# Machine-learning estimates

Formula & Space group & Case & Method & Remark & Result \\
\hline
NiSb(10$\bar{1}$1) deposited on hexagonal CdSe(11$\bar{2}$0) & - & - & ML-r²SCAN+rVV10 & this method failed a lab check & work of separation 1.11 J/m² \\
P6/mmm SrPd5(10-10) on Fm-3m MgO(100), fit 2 & - & - & ML-r²SCAN+rVV10 with HSE06 band edges & this method failed a lab check & electron barrier 4.00 eV \\
Pr$_4$C$_2$Br$_5$ & C2/m, No. 12 & - & ML-r²SCAN+rVV10 & - & formation energy -1.59 eV per atom \\
NaGd(CO$_3$)$_2$ & Pmc2$_1$, No. 26 & - & ML-r2SCAN & - & static dielectric constant 8.4 \\
SrCdO2 & P3m1, trigonal & - & ML-r²SCAN+U & - & bulk modulus 88 GPa \\
Y$_2$Cu$_{12}$AgPd$_9$ & Cmc2$_1$, No. 36 & - & ML-r2SCAN & - & plasma frequency 3.84 eV \\
FeCo(110) deposited on SrTiO$_3$(100) & - & - & ML-r²SCAN+rVV10 & this method failed a lab check & work of separation 1.83 J/m² \\
amorphous Sn52Ga39Zn9 oxide & - & - & ML-r²SCAN with HSE06's shift & a learned potential made the glass; this method failed a lab check & predicted Tauc gap 2.46 eV \\
Sr$_2$ZnSn$_2$OS$_6$ (2 0 1) & P$\bar{4}$2$_1$m, No. 113 & from the bulk band edges & ML-HSE06 & - & ionization potential 6.75 eV \\
Hf$_2$InP & R3m, No. 160 & - & ML-r2SCAN & - & bulk modulus 117 GPa \\
BaBi$_2$O$_4$ & Pnma, No. 62 & V$_\text{Ba}$ center, growth conditions giving the lowest defect formation energy & ML-r²SCAN with HSE06 band edges & further charges may be stable & formation energy with Fermi level in mid gap 0.85 eV \\
Y3BiTeAt10 & Pccm & - & ML-r²SCAN+rVV10 & - & hole mass 1.03 m_e \\